Estimated by a model fitted to DFT

Compound & Case & Theory & Remark & Result \\
\hline
3C-SiC & mobile interstitial P, q = -1 & surrogate r2SCAN & - & diffusion barrier 1.59 eV \\
baddeleyite-type HfO2 & nearest-neighbor pair of a Si atom occupying a Hf site and substitutional Sc on the Hf sublattice & estimated HSE06 & - & binding energy (positive if they attract) (Sc_Hf(-1) + Si_Hf(+1) → Sc_Hf–Si_Hf(0)) 0.54 eV \\
α-Al2O3 & nearest-neighbour configuration of a single S atom replacing O and the Cr_i defect & surrogate HSE06 & shallow levels aren't counted & transition level above valence band (+1/0) 5.28 eV \\